Surrogate-model predictions

formula & symmetry & system & functional & result \\
\hline
2H-WSe2 & - & Ba in place of one W atom paired with Ta substituting for W & ML-HSE06 & association energy for Ba_W(-2) + Ta_W(-1) → Ba_W–Ta_W(-3) -0.72 eV \\
Si3N4 & P63/m & Ta_int [+3], β-phase & surrogate r2SCAN & hopping barrier for long-range diffusion 1.06 eV \\